Surrogate-model predictions

sapphire (alumina), $\mathrm{Ta_{Al}}$-$\mathrm{B_{Al}}$ pair / ML-HSE06 / binding energy (positive if they attract) (Fermi level at the conduction band's bottom): 0.93 eV
beta-silicon nitride, $\mathrm{Na_{i}}$-$\mathrm{C_{Si}}$ pair / ML-estimated HSE06 / binding energy (positive if they attract) (C_Si(-2) + Na_i(-1) → C_Si–Na_i(-3)): 2.91 eV
zircon-type hafnium silicate, $\mathrm{V_{O}}$-$\mathrm{Cu_{Si}}$ pair / ML-predicted HSE06 / binding energy (positive if they attract) (Cu_Si(-3) + v_O(0) → Cu_Si–v_O(-3)): 1.17 eV
zinc-blende aluminum arsenide, $\mathrm{V_{Al}}$-$\mathrm{Zr_{Al}}$ pair / estimated HSE06 / binding energy (positive if they attract) (Fermi level at mid-gap): 1.07 eV
alpha-quartz silica (space group P3$_{2}$21, no. 154), $\mathrm{K_{i}}$-$\mathrm{F_{i}}$ pair / ML-estimated HSE06 / binding energy (positive if they attract) (Fermi level at the conduction band's bottom): -0.13 eV
anatase titanium dioxide, $\mathrm{W_{Ti}}$-$\mathrm{Hf_{Ti}}$ pair / estimated HSE06 / binding energy (positive if they attract) (between neutral defects): -0.02 eV
baddeleyite (zirconia), $\mathrm{W_{Zr}}$-$\mathrm{As_{Zr}}$ pair / surrogate HSE06 / binding energy (positive if they attract) (Fermi level at mid-gap): 0.2 eV
hafnium oxide (HfO$_{2}$) (space group Pca2$_{1}$, no. 29), $\mathrm{Na_{Hf}}$-$\mathrm{Mo_{Hf}}$ pair / ML-estimated HSE06 / binding energy (positive if they attract) (Fermi level at mid-gap): 1.13 eV
IGZO (InGaZnO$_{4}$) (space group P2/m, no. 10), $\mathrm{Na_{i}}$-$\mathrm{Ca_{In}}$ pair, ordered alloy structure / ML-HSE06 / binding energy (positive if they attract) (Ca_In(-1) + Na_i(+1) → Ca_In–Na_i(0)): 0.49 eV
silicon-I, complex formed by vanadium in an interstitial position and the vacancy / ML-estimated HSE06 / binding energy (positive if they attract) (v_Si(-1) + vanadium_i(0) → v_Si–vanadium_i(-1)): 3.01 eV
argutite (germanium dioxide), $\mathrm{Ni_{i}}$-$\mathrm{Be_{i}}$ pair / ML-estimated HSE06 / binding energy (positive if they attract) (Be_i(+2) + Ni_i(+1) → Be_i–Ni_i(+3)): -0.69 eV
4H-silicon carbide, $\mathrm{Mg_{Si}}$-$\mathrm{Cr_{Si}}$ pair / ML-HSE06 / binding energy (positive if they attract) (Fermi level at mid-gap): 0.26 eV
zincite (zinc oxide), $\mathrm{Sc_{Zn}}$-$\mathrm{Mg_{Zn}}$ pair / ML-estimated HSE06 / binding energy (positive if they attract) (between neutral defects): 0.02 eV
monoclinic gallium oxide, $\mathrm{Na_{Ga}}$-$\mathrm{Mg_{Ga}}$ pair / estimated HSE06 / binding energy (positive if they attract) (between neutral defects): 0.81 eV
w-aluminum nitride, $\mathrm{Si_{Al}}$-$\mathrm{P_{Al}}$ pair / ML-estimated HSE06 / binding energy (positive if they attract) (Fermi level at the conduction band's bottom): 1.26 eV
ordered Hf$_{0.5}$Zr$_{0.5}$O$_{2}$ (space group Pc, no. 7), $\mathrm{V_{Zr}}$-$\mathrm{S_{O}}$ pair, ordered alloy structure / estimated HSE06 / binding energy (positive if they attract) (Fermi level at the host's own trapped hole's level): 5.55 eV
zinc-blende GaAs (space group F-43m), Ge on Ga's site next to S on As's site / estimated HSE06 / binding energy (positive if they attract) (Ge_Ga(+1) + S_As(+1) → Ge_Ga–S_As(+2)): -0.58 eV
MgO (space group Fm-3m), Sr on Mg's site next to interstitial F / ML-HSE06 / binding energy (positive if they attract) (Sr_Mg(0) + F_i(+1) → Sr_Mg–F_i(+1)): 0.79 eV
diamond-cubic Ge (space group Fd-3m), In on Ge's site next to interstitial Cl / estimated HSE06 / binding energy (positive if they attract) (between neutral defects): 1.22 eV
calcium fluoride (CaF$_{2}$) (space group Fm$\bar{3}$m, no. 225), $\mathrm{Zr_{Ca}}$-$\mathrm{Te_{F}}$ pair / ML-estimated HSE06 / binding energy (positive if they attract) (Te_F(-1) + Zr_Ca(+1) → Te_F–Zr_Ca(0)): 1.49 eV
wurtzite gallium nitride (space group P6$_{3}$mc, no. 186), $\mathrm{N_{i}}$-$\mathrm{Cl_{i}}$ pair / ML-estimated HSE06 / binding energy (positive if they attract) (between neutral defects): 1.7 eV
diamond (carbon), $\mathrm{Si_{C}}$-$\mathrm{N_{C}}$ pair / surrogate HSE06 / binding energy (positive if they attract) (between neutral defects): 1 eV
h-boron nitride (space group P6$_{3}$/mmc, no. 194), $\mathrm{Cu_{i}}$-$\mathrm{Ta_{B}}$ pair / surrogate HSE06 / binding energy (positive if they attract) (between neutral defects): 2.45 eV
CuAu-I ordered In$_{0.5}$Ga$_{0.5}$As (space group P$\bar{4}$m2, no. 115), $\mathrm{Zn_{Ga}}$-$\mathrm{Cl_{As}}$ pair, ordered alloy structure / ML-estimated HSE06 / binding energy (positive if they attract) (Cl_As(+2) + Zn_Ga(-1) → Cl_As–Zn_Ga(+1)): 0.95 eV